| compound | symmetry | case | functional | remark | result |
|---|---|---|---|---|---|
| R-3m NaYS2(10-14) on Pmn21 AgCu2PS4(010) | - | - | ML-r2SCAN+rVV10 with HSE06 band edges | - | valence band offset (film relative to the substrate) -0.46 eV |
| Y9ZnGaSb3Te6 | P4mm | - | ML-r2SCAN+rVV10 | - | plasma frequency 2.55 eV |
| AlAg2Mg | P4/mmm, tetragonal | - | ML-r²SCAN | - | predicted energy gap 0.00 eV |
| LaLiS2(0001) slab | R-3m, rhombohedral | from the bulk band edges | ML-r²SCAN | - | E_vac − E_VBM 5.20 eV |
| Mo2N/AlGaAs2 (110) contact | - | - | ML-r²SCAN | - | areal energy density of the interface 1.27 J/m^2 |
| Ag3AsS4 | Pmn2_1, orthorhombic | N replacing As | ML-HSE | further charges may be stable | (0/1-) level relative to the valence band maximum 1.06 eV |
| Tl(PO3)3·3H2O | R-3 | - | ML-r2SCAN+rVV10 | - | m_e* 0.97 m_e |
| Im-3m Na(110) on P63/mmc K3Sb(0001) | - | - | ML-r2SCAN+rVV10 with HSE06 band edges | this method failed a lab check | electron injection barrier -0.21 eV |
| IrV6ScGdN6 | P1, triclinic | - | ML-r²SCAN | - | plasma frequency 2.37 eV |
| Ag2Y3Si3 | Cmcm, orthorhombic | - | ML-r²SCAN | - | K_0 91 GPa |
| YSb(211) slab | Pm-3m, cubic | - | ML-r²SCAN | - | WF 3.77 eV |
| GaTc2Gd | Pnma, orthorhombic | - | ML-r²SCAN | - | predicted energy gap 0.00 eV |
| GeSiAsTe glass (atomic ratio Ge:Si:As:Te = 35:20:11:34) | - | - | ML-r2SCAN+D3 | a learned potential made the glass | formation energy 0.07 eV atom⁻¹ |
| CsCl-type PrMg (100)/tetragonal Sr2TiO4 (001) | - | - | ML-r2SCAN+rVV10 with HSE06 band edges | this method failed a lab check; 4f levels left out | electron injection barrier -0.04 eV |
| cubic FeSi (100) with a rhombohedral BiAlO3 (11-20) overlayer | - | - | ML-r2SCAN+rVV10 with HSE06 band edges | - | valence band offset (film relative to the substrate) -2.25 eV |
| CeNa8O6 | R-3, rhombohedral | - | ML-r²SCAN | - | static ε_r 9.1 |
| Hf–Bi–O glass (32.5 at.% Hf, 1 at.% Bi and 66.5 at.% O) | - | - | ML-r2SCAN+rVV10 | a learned potential made the glass | gravimetric density 9.53 g/cc |
| Ru (0001)/single-layer antimonene junction | - | - | ML-r2SCAN+rVV10 with HSE06 band edges | this method failed a lab check | electron injection barrier 0.90 eV |
| Cu3Co4SeO8 | P4_2/mmc, tetragonal | - | ML-r2SCAN+U | - | predicted energy gap 0.59 eV |
| IrFeCs4O6 | C2, monoclinic | - | ML-r²SCAN | without LO-TO splitting | highest-frequency Γ mode without LO–TO splitting 693 1/cm |
| amorphous La65Si18Sr12Ta5 oxide | - | - | ML-r²SCAN | a learned potential made the glass | formation energy -3.45 eV atom⁻¹ |
| RbAc2AsO2 | P6_3/mmc, hexagonal | - | ML-r²SCAN | - | electronic contribution to the dielectric constant from r2SCAN 6.05 |
| IrOF | Cc, monoclinic | - | ML-r2SCAN and r2SCAN+rVV10 | - | optical permittivity ε_opt 8.7 |
| glassy ZrGe (atomic ratio Zr:Ge = 81:19) | - | - | ML-r2SCAN+rVV10 | a learned potential made the glass | gravimetric density 6.51 g/cc |
| palmierite-type Sr3V2O8 (0001)/hexagonal Ti (0001) interface | - | - | ML-r2SCAN+rVV10 | this method failed a lab check | work of separation (WoS) 2.04 J/m^2 |
| amorphous SiO2/HfO2 with an oxide layer of 50% Lu and 50% Sr | - | - | ML-r²SCAN | a learned potential made the glass; this method failed a lab check; the HfO2 is largely crystalline | V_th shift -0.751 V |
| Mg2BrCl3 | R-3m | S on Br's site | ML-r2SCAN+rVV10 with HSE06 band edges | further charges may be stable | (0/1-) level relative to the valence band maximum 2.43 eV |
| BaZr/HfO2 | - | - | ML-r²SCAN | a learned potential made the glass | unrelaxed W_ad 2.48 J/m^2 |
| Mo7La3Sr12CsN17 | C2/c, monoclinic | - | ML-r²SCAN | - | heat of formation -0.98 eV atom⁻¹ |
| YPd3/AlAs (001) contact | - | - | ML-r²SCAN | - | areal energy density of the interface 0.35 J/m^2 |
| hexagonal NbB2 (10-11)/hexagonal MoTe2 (0001) interface | - | - | ML-r2SCAN+rVV10 | this method failed a lab check | work of separation (WoS) 0.69 J/m^2 |
| amorphous SiO2/HfO2 with an oxide layer of 75% Ti and 25% B | - | - | ML-r²SCAN | a learned potential made the glass; this method failed a lab check; the HfO2 is largely crystalline | V_th shift -0.097 V |